Approximate values: calculated results with some random noise added.

Note that the approximate r²SCAN energy of segregation to the interface from within In0.25Ga0.75As for beryllium sitting on gallium or indium sites where the In0.25Ga0.75As layer meets the underlying GaAs(001) (sheet concentration of 0.78×10¹⁴ atoms/cm²) is about 0.0 eV.
For reference, the approximate r²SCAN impurity energy at the interface relative to the Si interior for Sn incorporated on Ge or Si sites at the boundary between the Si0.5Ge0.5 layer and the underlying Si(001) (sheet concentration of 0.84×10¹⁴ atoms/cm²) (remark: the alloy is an ordered stand-in) is about -0.03 eV.
When Zn_Ge or Zn_Si at the Ge/Si0.25Ge0.75(001) heterointerface (sheet concentration of 1.59×10¹⁴ atoms/cm²) (remark: the alloy is an ordered stand-in) is treated with approximate r²SCAN, the energy of segregation to the interface from within Si0.25Ge0.75 is about -0.1 eV.
The value we adopt for the approximate HSE06 energy of segregation to the interface from within In0.5Ga0.5P of the In0.5Ga0.5P/GaAs(001) heterojunction with an interfacial F interstitial (sheet concentration of 1.56×10¹⁴ atoms/cm²) is -0.2 eV.
[approximate r²SCAN] The energy of segregation to the interface from within Al0.25Ga0.75N for substitutional Bi on the N site at the Al0.25Ga0.75N/GaN(0001) interface (sheet concentration of 0.95×10¹⁴ atoms/cm²) is -0.4 eV.
The energy of segregation to the interface from within In0.5Al0.5As for the In0.5Al0.5As/InP(001) heterojunction with an interfacial F interstitial (sheet concentration of 1.43×10¹⁴ atoms/cm²), according to approximate HSE06, is 0.03 eV.
Q: What is the approximate r²SCAN impurity energy at the interface relative to the Si interior for Al incorporated on Ge or Si sites at the boundary between the Si0.5Ge0.5 layer and the underlying Si(001) (sheet concentration of 0.84×10¹⁴ atoms/cm²) (remark: the alloy is an ordered stand-in)? A: -0.38 eV.
In the case of Te incorporated on Ge or Si sites at the boundary between the Si0.75Ge0.25 layer and the underlying Si(110) (sheet concentration of 1.19×10¹⁴ atoms/cm²) (remark: the alloy is an ordered stand-in), the energy of segregation to the interface from within Si0.75Ge0.25 from approximate r²SCAN is about 0.0 eV.
The entry for Li as an interstitial at the interface of Ge on Si(111) (1.95×10¹⁴ per cm²) records the approximate HSE06 impurity energy at the interface relative to the Ge interior as about 0.0 eV.
For interfacial Na_i in Si0.5Ge0.5/Ge(001) (sheet concentration of 0.78×10¹⁴ atoms/cm²) (remark: the alloy is an ordered stand-in), the approximate r²SCAN impurity energy at the interface relative to the Ge interior is about 0.0 eV.
Within the approximate HSE06 approximation, the impurity energy at the interface relative to the Ge interior for the GaAs/Ge(110) heterojunction with B replacing an interfacial Ge atom (sheet concentration of 1.46×10¹⁴ atoms/cm²) takes the value about 0.0 eV.
With approximate r²SCAN, the impurity energy at the interface relative to the Si interior for interfacial Li_i in Si0.5Ge0.5/Si(001) (sheet concentration of 1.69×10¹⁴ atoms/cm²) (remark: the alloy is an ordered stand-in) is about -0.04 eV.
The energy of segregation to the interface from within InP obtained with approximate r²SCAN for bismuth sitting on arsenic or phosphorus sites where the In0.5Ga0.5As layer meets the underlying InP(001) (sheet concentration of 1.43×10¹⁴ atoms/cm²) is -0.04 eV.
